ML estimates for known or invented materials (not first-principles results).

formula; space group; method; largest phonon band gap [cm^-1]
C24H20O4PRe; I-4, no. 82; ML-r2SCAN meta-GGA; 1494
barium zirconium oxide Ba2Zr7O16; I-42m, no. 121; ML-r2SCAN meta-GGA; 12